{"compound": "EuGdO₈V₂", "space_group": "I4̄m2, tetragonal", "system": "O vacancy migration, ion charge: -2, path: the easiest", "method": "ML-HSE06 on a learned potential's paths", "migration barrier [eV]": 0.66}
{"compound": "Ac₃AlS₆", "space_group": "Cmc2₁, orthorhombic", "system": "Alᵢ diffusion, ion charge: 3, path: the easiest", "method": "ML-r²SCAN+rVV10 on a learned potential's paths", "migration barrier [eV]": 0.98}
{"compound": "AgFeO2", "space_group": "R-3m", "system": "Ag migration by the vacancy mechanism, charge: 1, path: the easiest", "method": "ML-HSE06 on a learned potential's paths", "migration barrier [eV]": 0.55}
{"compound": "GeMgO₆Te", "space_group": "P321, trigonal", "system": "O vacancy migration, ion charge: -2, path: the easiest", "method": "ML-r²SCAN+U on a learned potential's paths", "migration barrier [eV]": 1.25}